Predictions of a model fitted to DFT (not simulated directly)

We ran ML-r2SCAN+D3 on amorphous germanium-antimony-sulfur (10 at.% Ge, 17 at.% Sb and 73 at.% S) (remark: a learned potential made the glass) and found that its formation energy is -0.13 eV atom⁻¹. When a-Si$_{34.2}$Zr$_{3.4}$O$_{36.8}$N$_{25.6}$ is calculated with ML-r2SCAN meta-GGA (remark: a learned potential made the glass), the static dielectric constant is 6.81. When Cu vacancy diffusion in cubic copper(II) gallate (CuGa$_2$O$_4$) in Fd$\bar{3}$m, cubic (ion charge: 2, path: the easiest) is calculated with ML-r2SCAN on a learned potential's paths, the migration energy is 0.70 eV. When orthorhombic LaOS(201) covered by cubic PbSe(100) is calculated with ML-r2SCAN+rVV10 with HSE06 band edges, the valence band offset ΔE$_v$ (positive if lower in the substrate) is 0.56 eV. When tetragonal magnesium nitride chloride (Mg$_2$NCl) in I$\bar{4}$2d, tetragonal is calculated with ML-r2SCAN+rVV10, the estimated electronic band gap is 2.91 eV. When tetragonal SrRhPdTe$_2$ in I$\bar{4}$m2, tetragonal is calculated with ML-r2SCAN meta-GGA, the shear elastic modulus is 16.0 GPa. We ran ML-HSE06 + SOC on the Hg$_{0.125}$Zn$_{0.875}$S$_{0.375}$Te$_{0.625}$–In$_{0.25}$Al$_{0.625}$Ga$_{0.125}$P heterointerface, pseudomorphic on GaAs(001) (remark: this method failed a lab check) and found that its conduction band offset ΔE$_c$ (positive if lower in the first layer) is -0.11 eV. When FeRh4Al5 in P4/mmm is calculated with ML-r2SCAN meta-GGA, the shear elastic modulus is 122 GPa.